Estimates for ideal, clean interfaces

We ran ML-r2SCAN+rVV10 on Nb₃Te₄(101̄0) [P6₃/m] on IrO₂(100) [P4₂/mnm] and found that its work of separation is 2.2 J/m².
We ran ML-r2SCAN+rVV10 on Cu₃Au(100) [Pm3̄m] on HfSe₃(001) [P2₁/m] (remark: this method failed a lab check: work of separation) and found that its work of separation is 1.4 J/m².
We ran ML-r2SCAN+rVV10 on the La₂SiO₅(1̄01)/Cd(0001) interface (remark: this method failed a lab check: a work of adhesion's change between two substrates) and found that its work of separation is 0.5 J/m².
When the β-gallia-structured Ga₂O₃(010)/CuZn(110) interface is calculated with ML-r2SCAN+rVV10 (remark: this method failed a lab check: a work of adhesion's change between two substrates), the work of separation is 1.7 J/m².
When PrCd(110) [Pm3̄m] on Pt₂Si(101) [I4/mmm] is calculated with ML-r2SCAN+rVV10, the work of separation is 2.9 J/m².
When Th(100) [Fm3̄m] on HfB₂(112̄0) [P6/mmm] is calculated with ML-r2SCAN+rVV10, the work of separation is 3.9 J/m².
We ran ML-r2SCAN+rVV10 on SrZrO₃(110) [Pm3̄m] on NiFe₂O₄(100) [Imma] [spinel (110)] and found that its work of separation is 3.2 J/m².
When YPt₃(110) [Pm3̄m] on Cs₂TeCl₆(110) [Fm3̄m] is calculated with ML-r2SCAN+rVV10 (remark: this method failed a lab check: work of separation), the work of separation is 1.3 J/m².
When SrSn₂As₂(0001) [R3̄m] on W(111) [Pm3̄n] is calculated with ML-r2SCAN+rVV10, the work of separation is 2.7 J/m².
When Bi(011̄2) [R3̄m] on ScAl₃(100) [Pm3̄m] is calculated with ML-r2SCAN+rVV10, the work of separation is 1.5 J/m².
We ran ML-r2SCAN+rVV10 on DyNiSb(110) [F4̄3m] on Cu₃NbSe₄(110) [P4̄3m] and found that its work of separation is 1.4 J/m².
When HgIn(101̄4) [R3̄m] on NbGa₃(101) [I4/mmm] is calculated with ML-r2SCAN+rVV10, the work of separation is 1.9 J/m².
When I4/mmm MoSi2(101) on P21/m HfS3(001) is calculated with ML-r2SCAN+rVV10 (remark: this method failed a lab check: work of separation), the work of separation is 0.8 J/m².
We ran ML-r2SCAN+rVV10 on Mo₂N(001) [I4₁/amd] on Ca₃SnO(100) [Pm3̄m] (remark: this method failed a lab check: work of separation) and found that its work of separation is 1.1 J/m².
When CoPt(101) [P4/mmm] on NbTe₄(111) [P4/mcc] is calculated with ML-r2SCAN+rVV10, the work of separation is 1.9 J/m².
When ZrGe(110) [Pnma] on Ba₂NF(101̄4) [R3̄m] is calculated with ML-r2SCAN+rVV10 (remark: this method failed a lab check: work of separation), the work of separation is 1.4 J/m².